Machine-learning estimates, not calculations

formula; symmetry; system; method; remark; result
4H-silicon carbide; -; vanadium substitutional on Si next to a vanadium substitutional on C; surrogate HSE06; shallow levels aren't counted; E(0/-) - E_VBM 2.45 eV
wurtzite GaN; P63mc; K on Ga's site next to interstitial C; estimated HSE06; shallow levels aren't counted; E(0/-) - E_VBM 2.16 eV
C; Fd-3m; interstitial C next to interstitial Fe; ML-estimated HSE06; shallow levels aren't counted; E(0/-) - E_VBM 4.08 eV
sapphire (alumina); -; Li-Ge pair (Li_Al–Ge_Al); ML-HSE06; shallow levels aren't counted; E(0/-) - E_VBM 1.07 eV
wurtzite AlN; P63mc; P on N's site next to Si on Al's site; ML-HSE06; shallow levels aren't counted; E(2+/+) - E_VBM 0.26 eV
sinoite (disilicon dinitride oxide); -; vanadium interstitial defect next to a K interstitial defect; surrogate HSE06; shallow levels aren't counted; E(4+/3+) - E_VBM 0.2 eV
zircon (ZrSiO4); -; F-B pair (F_O–B_Zr); ML-HSE06; shallow levels aren't counted; E(0/2-) - E_VBM 5.61 eV
zinc-blende gallium arsenide; -; Sr-B pair (Sr_Ga–B_Ga); estimated HSE06; shallow levels aren't counted; E(0/-) - E_VBM 0.23 eV
InGaZnO4; P2/m; B on In's site next to interstitial In, an ordered alloy; ML-estimated HSE06; shallow levels aren't counted; E(3+/+) - E_VBM 2.37 eV